## Li2FeF5 [Pnma]
ML-HSE06 results
estimated E_gap: 5.1 eV

## YCdAlTe4 [Imma]
ML-HSE06 results
estimated E_gap: 0.5 eV

## Y2Th3O9 [I-4m2]
ML-HSE06 results
estimated E_gap: 5.1 eV

## VMoO4Cl [P21]
ML-HSE06 results
estimated E_gap: 2.3 eV

## LiSrIrF6 [P312]
ML-HSE06 results
estimated E_gap: 4.8 eV

## Sr16HfGe15O48 [Fm-3m]
ML-HSE06+D3 results
estimated E_gap: 2.5 eV

## Cs3Na2Ce3Ag12Cl36 [C2/m]
ML-HSE06 results
estimated E_gap: 0.0 eV

## La4AuSn2 [Imma]
ML-HSE06 results
estimated E_gap: 0.0 eV

## TiZr3Ge2C2 [P3m1]
ML-HSE06 results
estimated E_gap: 0.0 eV

## Be3SnTe5 [P2/m]
ML-HSE06 results
estimated E_gap: 0.2 eV

## KLaSiO4 [Pnma]
ML-DD-RSH-CAM results
estimated E_gap: 8.4 eV

## Dy2OS2 [P2_1/c]
ML-evGW0 results
remark: 4f levels left out
estimated E_gap: 4.4 eV

## Zn2Gd4Se5S3 [P2_1]
ML-G0W0 with spin-orbit coupling results
estimated E_gap: 2.6 eV

## Fe4AlGeO8 [P213]
ML-HSE06 results
estimated E_gap: 1.6 eV

## TiPtPb [Fmm2]
ML-G0W0 with spin-orbit coupling results
estimated E_gap: 0.5 eV

## La2Bi4Se8Te [P4/mmm]
ML-HSE06 with spin-orbit coupling results
estimated E_gap: 0.1 eV

## CdZrN2 [R-3m]
ML-HSE06 results
estimated E_gap: 2.4 eV

## Rb3MgNi2F9 [P-3m1]
ML-HSE06 results
estimated E_gap: 6.6 eV

## Cs8Pb7GeCu12 [R3]
ML-HSE06 results
estimated E_gap: 1.0 eV

## Ra2EuZr5PO9 [P-3]
ML-HSE06 results
estimated E_gap: 0.0 eV

## indium formate (C3H3InO6) [P6_3]
ML-GW (G0W0@HSE06) results
estimated E_gap: 8.5 eV

## LaCS2 [R-3m]
ML-HSE06 results
estimated E_gap: 2.0 eV

## O2H8Br2Si2 [Pbca]
ML-HSE06 results
estimated E_gap: 5.9 eV

## Ca2Tl3Hg2As2F17 [P2_1]
ML-HSE06 results
estimated E_gap: 3.6 eV

## P3At2O12 [R-3]
ML-HSE06 results
estimated E_gap: 0.7 eV

## TlAl2Se2 [Cmcm]
ML-HSE06 results
estimated E_gap: 0.0 eV

## Ba3Se2Te [P-3m1]
ML-HSE06 results
estimated E_gap: 2.4 eV

## CsNi2OsO6 [C2]
ML-HSE06 results
estimated E_gap: 1.4 eV

## Ag2SeBr [I-42d]
ML-HSE06 results
estimated E_gap: 0.0 eV

## neodymium oxytungstate (Nd2WO6) [P31m]
ML-HSE06 results
remark: 4f levels left out
estimated E_gap: 4.6 eV

## AlZn6Pd3F27 [P-1]
ML-GW (G0W0@r²SCAN) results
estimated E_gap: 4.7 eV

## BaLaAgS3 [C2/m]
ML-HSE06 results
estimated E_gap: 1.8 eV